ML-r2SCAN meta-GGA predicts that the (310) face of Sc4Cu3Si12Ag9O38 [I4/m, No. 87] has a surface energy of 1.0 J m-2. ML-r2SCAN+U+rVV10 gives the (001) face of HgCu2Rb4O4 [P2_1/c, No. 14] (from the bulk band edges) a valence band maximum below the vacuum level of 3.0 eV. ML-r2SCAN meta-GGA gives In12RhSc4 [Im-3m, No. 229] a bare plasma frequency ωpl of 3.3 eV. ML-HSE06 hybrid DFT predicts that a Cl substitutional on O in lead uranate (PbUO4) [Pbcm, No. 57] (remark: further charges may be stable) has a transition level ε(0/+) measured from the VBM of 1.5 eV. ML-r2SCAN+rVV10 predicts that AuMgCsSe2 [Cmme, No. 67] has a shear elastic modulus of 10 GPa. ML-r2SCAN meta-GGA gives crystalline Nb3HfC4 on amorphous HfO2 (remark: a learned potential made the glass) an unrelaxed interfacial separation energy per unit area of 1.8 J m-2. ML-r2SCAN meta-GGA predicts that Al2Pt2PdLa [P-3m1, No. 164] has a bare plasma frequency ωpl of 5.0 eV. ML-r2SCAN meta-GGA gives ordered Ba0.5Sr0.5MoO4 [I-4m2, No. 119] a static relative permittivity of 7. ML-r2SCAN+rVV10 predicts that amorphous GeAsSeS (atomic ratio Ge:As:Se:S = 43:33:15:9) (remark: a learned potential made the glass) has a modulus of elasticity of 42 GPa. ML-r2SCAN+rVV10 predicts that bilayer Al2Se3 (remark: this method failed a lab check) has a work of adhesion (Wad) of 0.25 J m-2. ML-r2SCAN+rVV10 predicts that Sr9Sb3N2 [P-3m1] has a predicted bandgap of 0.0 eV. ML-r2SCAN+rVV10 predicts that amorphous Hf–Lu–B–O–N (22.7 at.% Hf, 11.6 at.% Lu, 7 at.% B, 29.3 at.% O and 29.3 at.% N) (remark: a learned potential made the glass) has a density of 9.0 g/cm^3. ML-r2SCAN meta-GGA gives the (0001) face of MnW3Al2 [P6_3/mmc, No. 194] a vacuum work function of 4.3 eV. ML-r2SCAN meta-GGA predicts that the (10-10) surface of Sn3B4S [P-6m2] has a vacuum work function of 4.4 eV. ML-HSE06 on a learned potential's paths predicts that vacancy-mediated Cd self-diffusion in ordered Zn0.25Cd0.75Te [P-43m, No. 215] (ion charge: 2, path: the easiest) has a migration barrier of 1.1 eV. ML-r2SCAN with HSE06 band edges gives a N substitutional on O in BaAs2O6 [C2/c, No. 15] (remark: further charges may be stable) a transition level ε(-/0) measured from the VBM of 2.2 eV. ML-r2SCAN+rVV10, quasi-harmonic to first order gives GaNb2N [P6_3/mmc, No. 194] an average linear CTE at room temperature (r2SCAN) of 7 ×10⁻⁶ K⁻¹. ML-r2SCAN meta-GGA gives Ca2Rh4GaSn3 [C2/m] a bulk modulus of 102 GPa. ML-r2SCAN meta-GGA gives Ga6InSn2 [P6_3, No. 173] a formation energy from the elements of 0.1 eV/atom. ML-r2SCAN meta-GGA gives Al3Sb2As [Immm, No. 71] a formation energy from the elements of -0.2 eV/atom. ML-r2SCAN meta-GGA predicts that a neutral vacant La site in ZrLaGe [I4/mmm, No. 139] (La-rich chemical potentials) has a ΔEf of 3.0 eV. ML-r2SCAN meta-GGA predicts that Ti2Si6NiRu4 [P-62m, No. 189] has a predicted bandgap of 0.0 eV. ML-r2SCAN meta-GGA predicts that Mg3La in contact with ZnS(001) has an energy per unit interface area of -1.8 J m-2. ML-DD-r2SCANH with spin-orbit coupling gives In7ScCa4Cl16 [Pbam, No. 55] a predicted bandgap of 3.8 eV. ML-HSE06 with spin–orbit coupling gives the junction between In0.75Ga0.25As and CdS0.4375Se0.5625 grown on InP(001) (remark: this method failed a lab check) a valence band discontinuity ΔEv (positive if higher in In0.75Ga0.25As) of 1.0 eV. ML-r2SCAN+rVV10 gives the single-layer ZrS3/Ca2N interface an unrelaxed separation energy per unit area of 3.2 J m-2. ML-r2SCAN meta-GGA gives (Sr,Ra)Ox-inserted amorphous SiO2/HfO2 (inserted cations: 75% Sr, 25% Ra) (remark: a learned potential made the glass; this method failed a lab check; the HfO2 is largely crystalline) a threshold voltage shift of -1.19 V. ML-r2SCAN+rVV10 gives MnNi3Ge2 [P21/m] a formation energy from the elements of -0.3 eV/atom. ML-r2SCAN meta-GGA predicts that Zr30In4BCBi18 [Pmc21] has a bulk modulus of 99 GPa. ML-r2SCAN meta-GGA gives amorphous Ti17.9Mg16.7Sc5.2O60.2 (remark: a learned potential made the glass) a formation energy of -3.0 eV/atom. ML-r2SCAN meta-GGA gives a neutral vacant Ga site in SnNi3Ga3La2 [P2, No. 3] (Ga-rich chemical potentials) a ΔEf of 1.7 eV. ML-r2SCAN+rVV10 gives amorphous Si35Al31Co29N5 oxide (remark: a learned potential made the glass) a formation energy of -2.7 eV/atom.